ML estimates for real and hypothetical materials (not simulated directly):

We ran ML-r2SCAN meta-GGA on Rh6Zn5As (Immm, #71) and found that its formation energy per atom is -0.50 eV per atom.
We ran ML-r²SCAN+U on Ni2SiO4 (I-4) and found that its formation energy per atom is -1.95 eV per atom.
When Y5ZnSi5 (Cmcm, #63) is calculated with ML-r2SCAN meta-GGA, the formation energy per atom is -0.82 eV per atom.
We ran ML-r2SCAN meta-GGA on Cu5H2P (I4/mmm, #139) and found that its formation energy per atom is 0.10 eV per atom.
We ran ML-r2SCAN meta-GGA on Ti5ZrN8 (F-43m) and found that its formation energy per atom is -1.59 eV per atom.
When ScVCoCu (F-43m, #216) is calculated with ML-r2SCAN meta-GGA, the formation energy per atom is -0.04 eV per atom.
When InRu6Bi (P-3m1) is calculated with ML-r2SCAN meta-GGA, the formation energy per atom is 0.17 eV per atom.
When Li7Nb3AlF24 (P-1, #2) is calculated with ML-r2SCAN meta-GGA, the formation energy per atom is -3.36 eV per atom.